Surrogate-model predictions

β-Ta2N(0001) on top of cubic InSb(100) | estimated r2SCAN+rVV10 (remark: this method failed a lab check: work of separation) | work of separation 2.75 J/m²
hexagonal BaNiO3(10-10) on top of cubic GaN(111)A | estimated r2SCAN+rVV10 | work of separation 1.38 J/m²